compound; symmetry; case; functional; remark; result
Hf13ZnCu3Ge3(001) surface; Amm2, no. 38; -; ML-r2SCAN; -; surface energy γ 1.98 J/m²
Ru2Si3; P21/c; B on Si's site; ML-r2SCAN with HSE06 band edges; further charges may be stable; charge-state transition level (+/0) referenced to the VBM 0.07 eV
cubic spinel AgIn5S8; F-43m, no. 216; Ge_In; ML-DD-RSH-CAM; further charges may be stable; charge-state transition level (+/0) referenced to the VBM 1.20 eV
TiSi2(010) [Cmcm] on top of cubic CaTe(100); -; -; ML-r2SCAN+rVV10; this method failed a lab check; interfacial work of separation 0.93 J/m²
Fe84Co3B13 metallic glass (at.%); -; -; ML-r2SCAN; a learned potential made the glass; mass density 7.49 g/cm³
Rb2GeBr4; P21/c, no. 14; -; ML-r2SCAN; -; modulus of rigidity (G) 5.0 GPa
Sn2TeSe; Pmc21, no. 26; -; ML-r2SCAN+rVV10; -; incompressibility 28.0 GPa
TiIr2Be; Fm-3m, no. 225; -; ML-r2SCAN; -; resistivity ρ at 300 K 10.6 μΩ cm
WB; Cmcm; -; ML-r2SCAN; -; formation energy from the elements -0.32 eV atom⁻¹
AgZnSiO2(BO3); P65, no. 170; -; ML-r2SCAN; -; predicted VBM–CBM gap 2.46 eV
Nb3In/AlGaN2(0001) interface; -; -; ML-r2SCAN; -; specific interface energy γ_i 0.34 J/m²
Tb6Y5Al2N6; C2, no. 5; -; ML-r2SCAN; -; formation energy from the elements -1.31 eV atom⁻¹